* Cu2ScAsO6 in P1: ML-r2SCAN+U (remark: without LO-TO splitting) top zone-centre optical mode 715 cm-1
* potassium neodymium tungstate in I-4: ML-PBE0 (remark: without LO-TO splitting) top zone-centre optical mode 954 cm-1
* Ga4As3P in Pmm2: ML-r2SCAN+rVV10 (remark: without LO-TO splitting) top zone-centre optical mode 347 cm-1
* Ba6VZn2Cu2Rh4F36 in Pmm2: ML-r2SCAN meta-GGA (remark: without LO-TO splitting) top zone-centre optical mode 631 cm-1
* MnIrF6 in P312: ML-r2SCAN meta-GGA (remark: without LO-TO splitting) top zone-centre optical mode 595 cm-1
* Ti3Se4 in P6_3/m: ML-r2SCAN meta-GGA (remark: without LO-TO splitting) top zone-centre optical mode 315 cm-1
* PdGe3 in Cmcm: ML-r2SCAN meta-GGA (remark: without LO-TO splitting) top zone-centre optical mode 229 cm-1
* Nb3SI7 in C2/m: ML-r2SCAN+D4 (remark: without LO-TO splitting) top zone-centre optical mode 385 cm-1
* Sr3V2O6 in P-1: ML-HSE06 hybrid DFT (remark: without LO-TO splitting) top zone-centre optical mode 667 cm-1
* DyAuIn2 in I4/mmm: ML-r2SCAN meta-GGA (remark: without LO-TO splitting) top zone-centre optical mode 144 cm-1
* Ho(TeO3)Cl in Pnma: ML-r2SCAN meta-GGA (remark: without LO-TO splitting) top zone-centre optical mode 839 cm-1
* Sr6AlAg6Ge9 in I4/mmm: ML-r2SCAN meta-GGA (remark: without LO-TO splitting) top zone-centre optical mode 264 cm-1
* Ag2AsO3F in C2/c: ML-r2SCAN meta-GGA (remark: without LO-TO splitting) top zone-centre optical mode 850 cm-1
* RaMg2Al2N4 in Cm: ML-r2SCANh (remark: without LO-TO splitting) top zone-centre optical mode 745 cm-1
* strontium molybdate in Pnma: ML-r2SCAN+U (remark: without LO-TO splitting) top zone-centre optical mode 950 cm-1
* TcScO3 in P63cm: ML-r2SCAN+U (remark: without LO-TO splitting) top zone-centre optical mode 740 cm-1